Surrogate-model predictions for possibly hypothetical materials (not first-principles results).

| Crystal | Symmetry | Functional | Result |
|---|---|---|---|
| AgAl2NaS4 | I-4, no. 82 | ML-HSE06+D3 | estimated minimum direct band gap 3.92 eV |
| F43Ta8Y | I4/mmm, no. 139 | ML-r²SCAN+rVV10 | energy offset between the first and second valence bands 0.000 eV |